# Values estimated by a neural network for real and hypothetical materials

Within ML-r2SCAN+rVV10, the samarium yttrium sulfide SmYS₃ (#62) is found to have a density of 4.95 g/cm³. BaSrSc2Rh4 (P4/mmm) was studied in ML-r²SCAN, where its density equals 7.26 g/cm³.